{"compound": "BiCa2AlO6", "space_group": "No. 146", "method": "ML-r²SCAN", "h⁺ polaron eff. mass [m0]": 12.8}
{"compound": "Mg3Be2Se4S", "space_group": "No. 13", "method": "ML-r2SCAN+rVV10 and r2SCAN", "h⁺ polaron eff. mass [m0]": 1.14}
{"compound": "K6O2S", "space_group": "P41212", "method": "ML-r2SCAN+rVV10 and r2SCAN", "h⁺ polaron eff. mass [m0]": 18.0}
{"compound": "ZnIn2Te2S2", "space_group": "No. 5", "method": "ML-r2SCAN+rVV10 and r2SCAN", "h⁺ polaron eff. mass [m0]": 0.43}
{"compound": "K3Sr2MgSb4P", "space_group": "No. 44", "method": "ML-r2SCAN+rVV10 and r2SCAN", "h⁺ polaron eff. mass [m0]": 0.83}
{"compound": "NaY3GeS7", "space_group": "No. 173", "method": "ML-r²SCAN", "h⁺ polaron eff. mass [m0]": 1.90}
{"compound": "SrAg2Se2", "space_group": "I41/amd", "method": "ML-r²SCAN", "h⁺ polaron eff. mass [m0]": 1.17}
{"compound": "Sr4PoO6", "space_group": "No. 167", "method": "ML-r²SCAN", "h⁺ polaron eff. mass [m0]": 3.9}
{"compound": "Hg3Re8Se16", "space_group": "No. 2", "method": "ML-r2SCAN+rVV10 and r2SCAN", "h⁺ polaron eff. mass [m0]": 1.37}
{"compound": "La2O3", "space_group": "No. 159", "method": "ML-r²SCAN", "h⁺ polaron eff. mass [m0]": 6.3}
{"compound": "Ca3Mg3Sb4", "space_group": "No. 5", "method": "ML-r2SCAN+rVV10 and r2SCAN", "h⁺ polaron eff. mass [m0]": 0.295}
{"compound": "Zr3Ni4Bi4", "space_group": "No. 121", "method": "ML-r²SCAN", "h⁺ polaron eff. mass [m0]": 0.63}
{"compound": "BaCa2Te3", "space_group": "P-3m1", "method": "ML-r2SCAN+rVV10 and r2SCAN", "h⁺ polaron eff. mass [m0]": 0.57}
{"compound": "RbCuAu6S4", "space_group": "No. 198", "method": "ML-r²SCAN", "h⁺ polaron eff. mass [m0]": 2.58}
{"compound": "Zn8Se7Te", "space_group": "No. 216", "method": "ML-r²SCAN", "h⁺ polaron eff. mass [m0]": 0.78}
{"compound": "Sr2B2S5", "space_group": "No. 1", "method": "ML-r2SCAN+rVV10 and r2SCAN", "h⁺ polaron eff. mass [m0]": 3.66}
{"compound": "Mg2PbO4", "space_group": "Fd-3m", "method": "ML-r²SCAN", "h⁺ polaron eff. mass [m0]": 6.0}
{"compound": "Zn8O7S", "space_group": "F-43m", "method": "ML-r²SCAN", "h⁺ polaron eff. mass [m0]": 2.57}
{"compound": "MgCl2·H2O", "space_group": "No. 62", "method": "ML-r²SCAN", "h⁺ polaron eff. mass [m0]": 8.4}
{"compound": "Rb2PdS2", "space_group": "No. 2", "method": "ML-r2SCAN+rVV10 and r2SCAN", "h⁺ polaron eff. mass [m0]": 4.3}
{"compound": "Ca4N2Te", "space_group": "No. 119", "method": "ML-r2SCAN+rVV10 and r2SCAN", "h⁺ polaron eff. mass [m0]": 1.45}
{"compound": "LaAsO4", "space_group": "No. 15", "method": "ML-r²SCAN", "h⁺ polaron eff. mass [m0]": 9.1}
{"compound": "RbCuO2", "space_group": "No. 12", "method": "ML-r²SCAN", "h⁺ polaron eff. mass [m0]": 7.9}
{"compound": "Al3O4", "space_group": "No. 55", "method": "ML-r²SCAN", "h⁺ polaron eff. mass [m0]": 4.0}
{"compound": "BaPdSeO6", "space_group": "No. 149", "method": "ML-r²SCAN", "h⁺ polaron eff. mass [m0]": 9.5}
{"compound": "CaTa2N4", "space_group": "No. 9", "method": "ML-r²SCAN", "h⁺ polaron eff. mass [m0]": 2.15}
{"compound": "FrAuSiS3", "space_group": "No. 12", "method": "ML-r2SCAN+rVV10 and r2SCAN", "h⁺ polaron eff. mass [m0]": 2.28}
{"compound": "HgCdSn2P4", "space_group": "No. 82", "method": "ML-r2SCAN+rVV10 and r2SCAN", "h⁺ polaron eff. mass [m0]": 0.269}
{"compound": "TiRu2O6", "space_group": "No. 136", "method": "ML-r²SCAN", "h⁺ polaron eff. mass [m0]": 2.66}
{"compound": "SrGaON", "space_group": "No. 72", "method": "ML-r²SCAN", "h⁺ polaron eff. mass [m0]": 2.08}
{"compound": "YTaS4", "space_group": "No. 15", "method": "ML-r²SCAN", "h⁺ polaron eff. mass [m0]": 1.26}
{"compound": "La2Ca2O5", "space_group": "No. 62", "method": "ML-r²SCAN", "h⁺ polaron eff. mass [m0]": 4.5}